| compound | method | remark | effective work function [eV] |
|---|---|---|---|
| interface between Mo3Re and Al2O3, with 4.5 interfacial O atoms per nm² | ML-r²SCAN | a learned potential made the glass; this method failed a lab check | 4.5 |
| interface between crystalline Hf3Pb and HfSiO4 | ML-r²SCAN | a learned potential made the glass; this method failed a lab check | 3.9 |
| interface between crystalline Ti3TaC4 and Al2O3, with 2 interfacial O atoms per nm² | ML-r²SCAN | a learned potential made the glass; this method failed a lab check | 5.3 |
| interface between Ti3Mo and HfO2, with 2 interfacial O atoms per nm² | ML-r²SCAN | a learned potential made the glass; this method failed a lab check | 3.6 |